ML-r2SCAN predicts that Ca$_{5}$Y$_{2}$Si$_{12}$ (Cmce) has an absorption of a small sphere in water (700 to 1350 nm) of 5.87 μm²/μm³. ML-r2SCAN gives Sc12Ni6Bi (P422) a resistivity times mean free path of 34.2 ×10⁻¹⁶ Ω m².